| crystal | theory | remark | Schottky barrier to the conduction band [eV] |
|---|---|---|---|
| molybdenum monoboride deposited on O-terminated diamond(110) | ML-r2SCAN with HSE06 band edges | this method failed a lab check | 3.29 |
| Nb3Ga2 on ZnO(10-10) | ML-r2SCAN with HSE06 band edges | this method failed a lab check | -0.04 |
| Nb₃Ir deposited on zinc oxide (0001) | ML-r2SCAN with HSE06 band edges | this method failed a lab check | -0.66 |
| Ti5Si3 on F-terminated diamond(110) | ML-r2SCAN with HSE06 band edges | this method failed a lab check | 0.95 |
| Ti₃Ir deposited on aluminum arsenide (110) | ML-r2SCAN with HSE06 band edges | this method failed a lab check | 0.64 |
| Zr2Rh on Ge(110) | ML-r2SCAN with HSE06 band edges | this method failed a lab check | 0.53 |
| niobium monoxide deposited on boron phosphide (001) | ML-r2SCAN with HSE06 band edges | this method failed a lab check | 1.21 |
| Zr₃Ir deposited on 3C-SiC(001) | ML-r2SCAN with HSE06 band edges | this method failed a lab check | 0.34 |
| Ta2Co on SiGe(110) | ML-r2SCAN with HSE06 band edges | this method failed a lab check | 0.65 |
| YCu₅ deposited on SiGe(001) | ML-r2SCAN with HSE06 band edges | this method failed a lab check | 0.38 |
| V₃Rh deposited on zinc oxide (0001̄) | ML-r2SCAN with HSE06 band edges | this method failed a lab check | 0.20 |
| ZrSi2 on AlN(000-1) | ML-r2SCAN with HSE06 band edges | this method failed a lab check | 2.37 |